Output of a DFT surrogate for known or invented materials (not simulated directly):

crystal, space group, functional, "ħω_p (intraband, unscreened) [eV]"
MgSi2Zn, P4/mmm, ML-r2SCAN meta-GGA, 8.41
Zr4GeIr3, I4/mmm, ML-r2SCAN meta-GGA, 4.05
Ba3Mn4, R-3, ML-r2SCAN meta-GGA, 1.30
Zr3Pd4Ga4, Immm, ML-r2SCAN meta-GGA, 3.62
Gd4O, Pm-3m, ML-r²SCAN+rVV10, 2.47
Ti2Ga2Fe2N5, Pc, ML-r2SCAN meta-GGA, 1.81
Mn5GeB2, Immm, ML-r2SCAN meta-GGA, 2.86
Rb2ScCd2Au2, C2/m, ML-r2SCAN meta-GGA, 2.91
V5TaNi2, Immm, ML-r2SCAN meta-GGA, 3.35
CuSc2Te2F4, P4mm, ML-r²SCAN+rVV10, 3.51
Sr2Pd4Sn3Bi, P-4m2, ML-r2SCAN meta-GGA, 4.52
Al4Ga4PdPt6Au, P1, ML-r2SCAN meta-GGA, 4.58
SrLa3Si4, Imm2, ML-r²SCAN+rVV10, 2.31
Cu4AgTe8PbAu2, Pmm2, ML-r2SCAN meta-GGA, 3.17
Zr2RhZn3, P6_3/mmc, ML-r2SCAN meta-GGA, 3.52
Ca2Mg2Co, Fdd2, ML-r2SCAN meta-GGA, 2.75
Ti2AuN MAX phase, -, ML-r2SCAN meta-GGA, 3.00
Rh4PtAu3, Pmm2, ML-r2SCAN meta-GGA, 4.96
GdV2C2, R-3m, ML-r2SCAN meta-GGA, 3.34
Al2Ga2Zn7, Cccm, ML-r2SCAN meta-GGA, 6.65
BaLaNi4Ir2, P-6m2, ML-r2SCAN meta-GGA, 3.03
NiBi4, Pmna, ML-r²SCAN+rVV10, 3.71
Y5Mg4GaCu7Ni2, I-4m2, ML-r2SCAN meta-GGA, 3.96
PtAgIn4, P4/mmm, ML-r2SCAN meta-GGA, 7.26
Hf4SiC2Sb, P-6m2, ML-r2SCAN meta-GGA, 4.85
Sc3TiRu4, R-3m, ML-r2SCAN meta-GGA, 6.24
Ga2ZnIr5Er2, P4/mbm, ML-r2SCAN meta-GGA, 3.78
HfMgAu2, R-3m, ML-r2SCAN meta-GGA, 5.47
Sr3In2Zn9, Immm, ML-r2SCAN meta-GGA, 4.31
Y2Sn2Ga, C2/m, ML-r2SCAN meta-GGA, 2.55
Sc2Ti6Ge3NO3, Pmmm, ML-r2SCAN meta-GGA, 2.84
RbMg5CdCl, P2, ML-r2SCAN meta-GGA, 3.38